Estimates for ideal, clean interfaces

surrogate r²SCAN+rVV10 run on NiSb(10-11) [P6_3/mmc]/Co2FeSi(111) [Fm-3m] junction finished: work of separation per unit area = 3.32 J m-2
surrogate r²SCAN+rVV10 run on NaYS2(10-14) [R-3m]/Sr3Sn2O7(100) [Cmcm] junction finished: work of separation per unit area = 1.46 J m-2
surrogate r²SCAN+rVV10 run on PdSb2(100) [Pa-3]/TaNi2(112) [I4/mmm] junction finished: work of separation per unit area = 3.32 J m-2
surrogate r²SCAN+rVV10 run on TaB(111) [Cmcm]/K2PtS2(011) [Immm] junction (remark: this method failed a lab check: work of separation) finished: work of separation per unit area = 0.94 J m-2
surrogate r²SCAN+rVV10 run on HoMg(110) [Pm-3m]/Tm(0001) [P6_3/mmc] junction finished: work of separation per unit area = 2.16 J m-2
surrogate r²SCAN+rVV10 run on I4/mmm TiAl3(001) on P63/mmc Ta2AlC(0001) finished: work of separation per unit area = 4.88 J m-2
surrogate r²SCAN+rVV10 run on ZrS(001) [P4/nmm]/Pt6Si5(001) [P2_1/m] junction finished: work of separation per unit area = 1.53 J m-2
surrogate r²SCAN+rVV10 run on MoB(001) [I4_1/amd]/Ru(0001) [P6_3/mmc] junction finished: work of separation per unit area = 5.11 J m-2
surrogate r²SCAN+rVV10 run on NiSi(011) [Pnma]/TiH2(101) [I4/mmm] junction finished: work of separation per unit area = 2.35 J m-2
surrogate r²SCAN+rVV10 run on FeCo(110) [Pm-3m]/SrHg(100) [Pm-3m] junction finished: work of separation per unit area = 2.28 J m-2
surrogate r²SCAN+rVV10 run on CoSi2(110) [Fm-3m]/Cu3Al(100) [Pmmn] junction finished: work of separation per unit area = 3.17 J m-2
surrogate r²SCAN+rVV10 run on Fm-3m Pd(111) on I4/mmm Ca4Sb2O(001) (remark: this method failed a lab check: work of separation) finished: work of separation per unit area = 2.15 J m-2
surrogate r²SCAN+rVV10 run on Sr(0001) [P6_3/mmc]/ZrSi(010) [Cmcm] junction finished: work of separation per unit area = 1.74 J m-2
surrogate r²SCAN+rVV10 run on Co2FeAl(100) [Fm-3m]/Ta2Si(101) [I4/mcm] junction finished: work of separation per unit area = 4.39 J m-2
surrogate r²SCAN+rVV10 run on Pm-3n V3Si(100) on P4/mmm TiAl(001) finished: work of separation per unit area = 4.37 J m-2
surrogate r²SCAN+rVV10 run on I-4 ZnIn2Te4(001) on P-4m2 InGaAs2(100) [zincblende (110)] finished: work of separation per unit area = 0.62 J m-2
surrogate r²SCAN+rVV10 run on Ir4Si5(001) [P2_1/m]/PtCoO2(01-12) [R-3m] junction finished: work of separation per unit area = 2.99 J m-2
surrogate r²SCAN+rVV10 run on P21/c MoO2(010) on R-3m Ba3P2O8(0001) (remark: this method failed a lab check: work of separation) finished: work of separation per unit area = 0.66 J m-2
surrogate r²SCAN+rVV10 run on P6322 Ni3N(10-11) on P63/mmc TaS2(0001) finished: work of separation per unit area = 2.39 J m-2
surrogate r²SCAN+rVV10 run on Fd-3m SrPd2(111) on P4/mmm FePt(101) finished: work of separation per unit area = 2.4 J m-2
surrogate r²SCAN+rVV10 run on PdCoO2(01-12) [R-3m]/ZrH2(101) [I4/mmm] junction finished: work of separation per unit area = 2.67 J m-2
surrogate r²SCAN+rVV10 run on CuAl(10-1) [C2/m]/Nb3Si2(111) [P4/mbm] junction finished: work of separation per unit area = 3.39 J m-2
surrogate r²SCAN+rVV10 run on P63/mmc Mg(10-11) on P-6m2 ZrTe(11-20) finished: work of separation per unit area = 1.17 J m-2
surrogate r²SCAN+rVV10 run on Ti3AlC(111) [Pm-3m]/Si(111) [Fd-3m] junction (remark: this method failed a lab check: work of separation) finished: work of separation per unit area = 3.5 J m-2
surrogate r²SCAN+rVV10 run on TiIr3(100) [Pm-3m]/SrZnF4(001) [I4_1/a] junction (remark: this method failed a lab check: work of separation) finished: work of separation per unit area = 1.67 J m-2
surrogate r²SCAN+rVV10 run on K(110) [Im-3m]/ZrTe(11-20) [P-6m2] junction finished: work of separation per unit area = 0.62 J m-2
surrogate r²SCAN+rVV10 run on Rb2Se(110) [Fm-3m]/NaBr(110) [Fm-3m] junction finished: work of separation per unit area = 0.52 J m-2
surrogate r²SCAN+rVV10 run on F-43m GaN(110) on R-3m Sr3V2O8(01-12) finished: work of separation per unit area = 1.1 J m-2
surrogate r²SCAN+rVV10 run on TaP(001) [I4_1md]/Nb21S8(100) [I4/m] junction finished: work of separation per unit area = 4.49 J m-2
surrogate r²SCAN+rVV10 run on Cu3Ge(100) [Pmmn]/MoTe2(0001) [P6_3/mmc] junction (remark: this method failed a lab check: work of separation) finished: work of separation per unit area = 0.71 J m-2
surrogate r²SCAN+rVV10 run on K(110) [Im-3m]/Ta2Se(001) [P4/nmm] junction finished: work of separation per unit area = 0.63 J m-2
surrogate r²SCAN+rVV10 run on Fm-3m YB12(111) on Fm-3m Rh(111) finished: work of separation per unit area = 6 J m-2